Machine-learning estimates, not calculations

BaTe(100) [Fm-3m]/CrSBr(001) [Pmmn] interface by estimated r2SCAN+rVV10 -> interface separation energy 0.3 J m⁻²
PtSn2(111) [Fm-3m]/TiN(100) [Fm-3m] interface by estimated r2SCAN+rVV10 -> interface separation energy 0.9 J m⁻²
Fe(110) on a WB(110) substrate by estimated r2SCAN+rVV10 (remark: this method has passed no lab check, and failed one on pairs that react) -> work of interfacial separation per unit area 4.3 J m⁻²
P63/mcm Ti5Si3(10-10) on Cmc21 Rb2S3(100) by estimated r2SCAN+rVV10 (remark: this method failed a lab check: work of separation) -> interface separation energy 2.2 J m⁻²